{"formula": "BaSi₆ deposited on Si(110), with Ti segregation", "xc": "ML-r2SCAN meta-GGA", "interfacial energy γ [J/m^2]": 0.2}
{"formula": "tetragonal Sn₂SiO₄", "sg": "P4̄m2", "xc": "ML-r2SCAN+U+rVV10", "predicted bandgap [eV]": 1.5}
{"formula": "amorphous Se40Te60", "xc": "ML-HSE06 hybrid DFT", "remark": "a learned potential made the glass", "predicted E_g excluding tail states [eV]": 1.3}
{"formula": "tetragonal V₃₃Zn₄FeCo₉Ni₁₅", "sg": "P4/m", "xc": "ML-r2SCAN meta-GGA", "heat of formation [eV/atom]": -0.2}
{"formula": "hexagonal Sc₃Cu₂Hg", "sg": "P6₃/mmc", "xc": "ML-r2SCAN meta-GGA", "heat of formation [eV/atom]": -0.3}
{"formula": "monoclinic Hg₂Sb₂As₃P (001)", "sg": "C2", "xc": "ML-r2SCAN+rVV10", "surface energy [J/m^2]": 0.4}
{"formula": "orthorhombic CsPdH₂", "sg": "Cmcm", "xc": "ML-r2SCAN meta-GGA", "heat of formation [eV/atom]": -0.3}
{"formula": "orthorhombic Y₃BC₃", "sg": "Cmcm", "xc": "ML-r2SCAN meta-GGA", "shear modulus [GPa]": 52}
{"formula": "cubic Mg₆ZrO₈", "sg": "Fm3̄m", "case": "F replacing O", "xc": "ML-HSE06 hybrid DFT", "remark": "further charges may be stable", "(+1/0) CTL above the VBM [eV]": 5.3}
{"formula": "rhombohedral CoBi₄Ge₃", "sg": "R3m", "xc": "ML-r2SCAN meta-GGA", "bulk modulus [GPa]": 39}
{"formula": "orthorhombic Lu₅Hf₂N₈ (021)", "sg": "Cmm2", "xc": "an ML model of the study of adsorption in HSE06+D4 (starting from r2SCAN's structures)", "ΔE_F* (HSE06+D4) [eV]": -0.9}
{"formula": "monoclinic YNb₃O₆", "sg": "Cm", "xc": "ML-r2SCAN meta-GGA", "effective mass of a hole (m*_h) [m₀]": 1.2}